Estimated by a model fitted to DFT

Q: What does ML-predicted HSE06 hybrid DFT give for I on O's site next to P on O's site in cubic Sc2O3 (Ia-3)?
A: The pairing energy for I(O)^{1-} + P(O)^{1-} → (I(O)-P(O))^{2-} (> 0 is attractive) is 0.51 eV.

Q: What does estimated HSE06 hybrid DFT give for the (F(O) + Li(i)) complex in monoclinic ZrHfO4 (Pc) (ordered arrangement of the alloy atoms)?
A: The pairing energy for Fermi level in the middle of the gap (> 0 is attractive) is -0.13 eV.

Q: What does surrogate HSE06 hybrid DFT give for the (Cd(Zn) + Sc(Zn)) complex in ZnSe?
A: The pairing energy for Fermi level in the middle of the gap (> 0 is attractive) is 0.08 eV.

Task: estimate the surrogate HSE06 hybrid DFT result for the (Zr(Al) + Cl(i)) complex in AlN (remark: shallow levels aren't counted).
Answer: (1-/2-) thermodynamic transition level above the valence band edge 5.49 eV

Task: estimate the ML-HSE06 hybrid DFT result for the (Se(O) + Zn(Y)) complex in cubic Y2O3 (Ia-3).
Answer: pairing energy for Fermi level at the conduction band minimum (> 0 is attractive) 1.09 eV

Q: What does ML-estimated HSE06 hybrid DFT give for the (In(Ga) + W(Ga)) complex in GaN?
A: The pairing energy for In(Ga)^{0} + W(Ga)^{1+} → (In(Ga)-W(Ga))^{1+} (> 0 is attractive) is 0.06 eV.

Q: What does ML-HSE06 hybrid DFT give for the (C(Si) + Ni(Ge)) complex in zinc-blende SiGe (F-43m) (ordered arrangement of the alloy atoms)?
A: The pairing energy for C(Si)^{0} + Ni(Ge)^{1-} → (C(Si)-Ni(Ge))^{1-} (> 0 is attractive) is 0.37 eV.

Q: What does estimated HSE06 hybrid DFT give for interstitial sulfur diffusion in zircon-type ZrSiO4 (doubly negative)?
A: The migration barrier is 0.34 eV.

Task: estimate the ML-predicted HSE06 hybrid DFT result for the (H(C) + Mg(C)) complex in cubic diamond (C).
Answer: pairing energy for Fermi level at the conduction band minimum (> 0 is attractive) -0.3 eV

Task: estimate the estimated HSE06 hybrid DFT result for the (Sb(Si) + Sc(C)) complex in 4H-SiC (P6_3mc).
Answer: pairing energy for Fermi level in the middle of the gap (> 0 is attractive) 0.81 eV

Task: estimate the ML-predicted r2SCAN meta-GGA result for interstitial boron diffusion in α-quartz SiO2 (net charge 0).
Answer: migration barrier 2.28 eV

Q: What does surrogate HSE06 hybrid DFT give for the (Ga(Zr) + W(Zr)) complex in baddeleyite (ZrO2)?
A: The pairing energy for Ga(Zr)^{1-} + W(Zr)^{2+} → (Ga(Zr)-W(Zr))^{1+} (> 0 is attractive) is 0.74 eV.

Q: What does ML-predicted r2SCAN meta-GGA give for v(Mg)-mediated K(Mg) diffusion in MgO (triply negative)?
A: The migration barrier is 2.34 eV.

Q: What does ML-estimated HSE06 hybrid DFT give for the (Y(Zn) + v(Zn)) complex in sphalerite (ZnS) (remark: shallow levels aren't counted)?
A: The (1+/1-) thermodynamic transition level above the valence band edge is 0.63 eV.

Task: estimate the ML-HSE06 hybrid DFT result for the (Ga(O) + Cl(i)) complex in hexagonal La2O3.
Answer: pairing energy for Fermi level at the conduction band minimum (> 0 is attractive) 0.32 eV

Task: estimate the ML-predicted HSE06 hybrid DFT result for interstitial chromium diffusion in InP (triply positive).
Answer: migration barrier 1.55 eV